Surrogate-model predictions

[surrogate r2SCAN+rVV10] L21 Co2FeAl(110)/tetragonal V8N(110): work of separation = 4.5 J/m²
[surrogate r2SCAN+rVV10] hexagonal Tc(0001)/tetragonal YSi2(001): work of separation = 3.91 J/m²
[surrogate r2SCAN+rVV10] CsCl-type HoHg(110)/orthorhombic CaAg(111): work of separation = 1.66 J/m²
[surrogate r2SCAN+rVV10] P63/mmc Zr2InN(0001) on Cmcm LaRh(111): work of separation = 3.02 J/m²
[surrogate r2SCAN+rVV10] P4/mbm Mo3B2(100) on I4/mmm Sr4P2O(001) (remark: this method failed a lab check: work of separation): work of separation = 2.25 J/m²
[surrogate r2SCAN+rVV10] Fm-3m Al(100) on Pm-3m TmTl(110): work of separation = 1.87 J/m²
[surrogate r2SCAN+rVV10] cubic Nb3Sn(100)/fcc Rh(110): work of separation = 5.62 J/m²
[surrogate r2SCAN+rVV10] tetragonal NiSi3P4(100)/rock-salt KF(100): work of separation = 0.22 J/m²
[surrogate r2SCAN+rVV10] MoN(0001) covered by Ir(111) (remark: this method has passed no lab check, and failed one on pairs that react): work of separation = 3.25 J/m²
[surrogate r2SCAN+rVV10] cubic YB6(110)/pyrite-type PdAs2(100): work of separation = 1.9 J/m²
[surrogate r2SCAN+rVV10] hexagonal WC(10-10)/trigonal ZrTe2(0001): work of separation = 0.46 J/m²
[surrogate r2SCAN+rVV10] tetragonal CuAl2(110)/trigonal CaCd2Sb2(0001) (remark: this method failed a lab check: work of separation): work of separation = 1.51 J/m²
[surrogate r2SCAN+rVV10] cubic SrF2(111)/rhombohedral B(01-12): work of separation = 1.24 J/m²
[surrogate r2SCAN+rVV10] tetragonal Mo2B(001)/cubic ScPd3(100): work of separation = 4.6 J/m²
[surrogate r2SCAN+rVV10] Pm-3m Cu3Au(111) on Pm-3m LaZn(110): work of separation = 2.51 J/m²
[surrogate r2SCAN+rVV10] orthorhombic SrCaSn(100)/cubic Li2S(111): work of separation = 0.64 J/m²
[surrogate r2SCAN+rVV10] Pu2C3-type Y2C3(100)/tetragonal MnAl(001): work of separation = 2.63 J/m²
[surrogate r2SCAN+rVV10] hexagonal Co(0001)/hexagonal LaSeF(10-12) (remark: this method failed a lab check: work of separation): work of separation = 1.77 J/m²
[surrogate r2SCAN+rVV10] hexagonal Ta3AlC2(0001)/cubic InP(110) (remark: this method failed a lab check: work of separation): work of separation = 2.84 J/m²
[surrogate r2SCAN+rVV10] tetragonal Nb3B2(110)/hexagonal MoSe2(0001) (remark: this method failed a lab check: work of separation): work of separation = 1.65 J/m²
[surrogate r2SCAN+rVV10] zircon-type YVO4(100)/orthorhombic CaSO4(001): work of separation = 0.52 J/m²
[surrogate r2SCAN+rVV10] rhombohedral RbTbSe2(0001)/hexagonal MoS2(0001): work of separation = 0.29 J/m²
[surrogate r2SCAN+rVV10] kagome CoSn(0001)/orthorhombic ZrGe2(010): work of separation = 3.33 J/m²
[surrogate r2SCAN+rVV10] orthorhombic PtSi(101)/monoclinic ZrTe3(001): work of separation = 0.92 J/m²
[surrogate r2SCAN+rVV10] fcc Ag(110)/CsCl-type NdCd(100): work of separation = 2.22 J/m²
[surrogate r2SCAN+rVV10] fcc Ag(111)/β-Ta2N(0001): work of separation = 3.24 J/m²
[surrogate r2SCAN+rVV10] tetragonal Sn(101)/fcc Pd(100): work of separation = 3.5 J/m²
[surrogate r2SCAN+rVV10] fcc Cu(100)/FeB-type ZrGe(001): work of separation = 2.46 J/m²
[surrogate r2SCAN+rVV10] MgO(110) covered by Zr(0001) (remark: this method failed a lab check: a work of adhesion's change between two substrates): work of separation = 2.47 J/m²
[surrogate r2SCAN+rVV10] orthorhombic PdSi(101)/C40 TaGe2(0001): work of separation = 2.52 J/m²
[surrogate r2SCAN+rVV10] tetragonal TaO2(110)/tetragonal CoPt(100): work of separation = 1.99 J/m²
[surrogate r2SCAN+rVV10] tetragonal Ta2Si(211)/A-type Nd2O3(0001) (remark: this method failed a lab check: work of separation): work of separation = 1.81 J/m²